Surrogate-model predictions

Within ML-r2SCAN+rVV10, Nb(110) on top of zircon-type ScPO4(100) (remark: this method failed a lab check: a work of adhesion's change between two substrates) is found to have a work of separation of 1.16 J/m².